{"formula": "trigonal Te (10-10) covered by hexagonal PtSb (10-11)", "xc": "ML-r²SCAN+rVV10 with HSE06 band edges", "remark": "this method failed a lab check", "electron barrier [eV]": 0.32}